Values estimated by a neural network (not calculations):

YAgS2 (space group P2_1/c)
functional: ML-DFT (r2SCAN)
mean lattice thermal conductivity with one isotope of each element at 300 K by the Boltzmann equation in r2SCAN: 1.18 W/(m K)

RhRuSe4 (space group P2_1/c)
functional: ML-DFT (r2SCAN)
formation energy: -0.45 eV per atom

Ta (space group Im-3m), dilute Ga solute
functional: ML-DFT (r2SCAN)
heat of solution from its element: -0.40 eV

YMn6Ge6 (space group P6/mmm)
functional: ML-DFT (r2SCAN)
formation energy: -0.27 eV per atom